Ag5Zr3 in Cmcm, no. 63, (221) facet
functional: ML-r2SCAN meta-GGA
E_vac − EF: 4.07 eV

Ag2PdSr6 in P21/c, no. 14
functional: ML-r2SCAN meta-GGA
plasma energy: 2.00 eV

amorphous Bi71Nb15Ta8Zr6 oxide
functional: ML-r2SCAN+rVV10
remark: a learned potential made the glass
modulus of elasticity in tension: 55 GPa

Bi2Ga3Al3N8 in Pm, no. 6, (011) facet
functional: ML-r2SCAN meta-GGA
specific surface energy: 1.20 J m⁻²

Nb4TaHf in C2/m, no. 12, (11-1) facet
functional: an ML model of the study of adsorption in HSE06 (starting from r2SCAN+rVV10's structures)
CO adsorption energy (HSE06): -3.17 eV

zircon-type CaCrO4 (100)/orthorhombic Cd2GeAs4 (100)
functional: ML-r2SCAN+rVV10 with HSE06 band edges
valence band offset Ev(CaCrO4) − Ev(Cd2GeAs4): -3.31 eV

Ga2Cd3Al4Se3S9 in Pbam, no. 55
functional: ML-HSE06 hybrid DFT
predicted band-gap energy: 3.06 eV

glassy As–Sb (9 at.% As and 91 at.% Sb)
functional: ML-r2SCAN+rVV10
remark: a learned potential made the glass
modulus of elasticity in tension: 30.7 GPa

Rh6Pt4Ga5 in Pm, no. 6, (021) facet
functional: ML-r2SCAN meta-GGA
E_vac − EF: 4.86 eV

FeMnO2 in P-421m, no. 113
functional: ML-r2SCAN+U
mean linear CTE at room temperature: 7.2 10⁻⁶/K

junction between Si0.8125Ge0.1875 and In0.5625Al0.125Ga0.3125As, strained to In0.875Al0.125As (110)
functional: ML-HSE06 + SOC
remark: this method failed a lab check
valence band offset Ev(Si0.8125Ge0.1875) − Ev(In0.5625Al0.125Ga0.3125As): 0.28 eV

Zn(0001) on ZrO2-ended BaZrO3(001) (cubic perovskite structure)
functional: ML-r2SCAN+rVV10 with HSE06 band edges
Ec − EF at the interface: 1.59 eV

amorphous La81Mo19 oxide
functional: ML-r2SCAN with HSE06's shift
remark: a learned potential made the glass; this method failed a lab check
predicted optical band gap Eg from the Tauc plot: 4.03 eV

PtLiH3 in Cmcm, no. 63
functional: ML-r2SCAN meta-GGA
plasma energy: 4.46 eV

Y3Au4Al2 in C2/m
functional: ML-r2SCAN meta-GGA
plasma energy: 4.06 eV

CdBe4Po4Te in P-1, no. 2, Te-on-Po antisite defect
functional: ML-HSE06 hybrid DFT
remark: further charges may be stable
(0/-1) charge transition level above the VBM: 1.92 eV

TiCrNaO4 in Imma, no. 74
functional: ML-r2SCAN+U
formation energy per atom: -2.72 eV/atom

dicalcium magnesium disilicate in P21/c, no. 14
functional: ML-r2SCAN meta-GGA
average electron effective mass: 0.49 mₑ

MgSe in F-43m, Mg migration by the vacancy mechanism, charge: 2, path: the easiest
functional: ML-HSE06 on a learned potential's paths
migration energy barrier: 0.77 eV

Cs2Lu2Ti3O10 in C2/c
functional: ML-r2SCAN+U
predicted band-gap energy: 2.95 eV

glassy aluminum silicon zirconium oxynitride (Al0.63Si0.28Zr0.09O1.467N0.145)
functional: ML-r2SCAN+rVV10
remark: a learned potential made the glass
formation energy E_f: -2.98 eV/atom

Al4As2Se3 in P21, no. 4
functional: ML-r2SCAN+rVV10
formation energy per atom: -0.81 eV/atom

ZrO2 in Pbca, (001) surface
functional: ML-r2SCAN+rVV10
ionization potential (IP): 7.58 eV

GaCa3N3 in P21/c, no. 14
functional: ML-r2SCAN meta-GGA
predicted band-gap energy: 2.63 eV